Crystal & Symmetry & System & Theory & Remark & Result \\
\hline
orthorhombic PmP$_2$O$_6$Br & #57 & - & ML-DFT (r2SCAN) & - & ε$_s$ 8.0 \\
Fm-3m La(110) on P42/mnm CoF2(100) & - & - & ML-r2SCAN+rVV10 & this method failed a lab check & work of separation 2.33 J m-2 \\
orthorhombic Cr$_3$H$_{10}$C$_3$SO$_2$ & #62 & pair of C_H and H_C antisite defects, charge: 0 & ML-DFT (r2SCAN) & - & formation energy of a close antisite pair 1.21 eV \\
a-Zr$_{0.41}$Si$_{0.23}$Hf$_{0.19}$Ti$_{0.17}$O$_x$ & - & - & ML-r2SCAN+rVV10 & a learned potential made the glass & ρ 5.23 g/cm³ \\
monoclinic AgZn$_2$InS$_4$ & #9 & - & ML-DFT (r2SCAN) & - & clamped-ion permittivity ε$_∞$ computed with the r2SCAN functional 5.94 \\
Al4AsP3 & P-43m & P vacancy, in the growth that favours it most & ML-r2SCAN+rVV10 with HSE06 band edges & further charges may be stable & formation energy for E$_F$ in the middle of the band gap 2.63 eV \\
monoclinic yttrium thiophosphate & #14 & - & ML-r2SCAN+rVV10 & - & effective mass of a hole (m*$_h$) 1.78 m_e \\
orthorhombic SrMn$_2$S$_4$(1 1 1) surface & #43 & from the bulk band edges & ML-DFT (r2SCAN) & - & ionization potential (IP) 5.14 eV \\
tetragonal Ga$_7$O$_3$Sb$_4$ & #119 & - & ML-DFT (r2SCAN) & - & formation energy -0.63 eV/atom \\
RbPt3In5Ga & P3m1 & (20-21) surface & ML-DFT (r2SCAN) & - & surface energy γ 0.62 J m-2 \\
PrS2Ge2 & P-3m1 & neutral germanium vacancy, under germanium-rich conditions & ML-DFT (r2SCAN) & - & energy of formation 0.17 eV \\
monoclinic InP$_2$O$_2$N$_3$ & #14 & - & ML-DFT (r2SCAN) & - & effective mass of electrons 0.65 m_e \\
amorphous Si76Zn15Zr9 oxide & - & - & ML-r2SCAN+rVV10 & a learned potential made the glass & formation energy per atom -2.86 eV/atom \\
triclinic RaFe$_2$(AsO$_4$)$_2$ & #2 & - & ML-r2SCAN+U & - & effective mass of a hole (m*$_h$) 26.5 m_e \\
Hf(0001)–SiO$_2$(0001) (quartz type) interface & - & - & ML-r2SCAN+rVV10 with HSE06 band edges & - & φ$_{Bn}$ 2.19 eV \\
a-Nb$_{0.75}$Hf$_{0.16}$Te$_{0.09}$O$_{2.38}$ & - & - & ML-DFT (r2SCAN) & a learned potential made the glass & static dielectric constant 22.1 \\